Mn2GaV2Se8 in Imm2; ML-r2SCAN; plasma frequency ωp 0.77 eV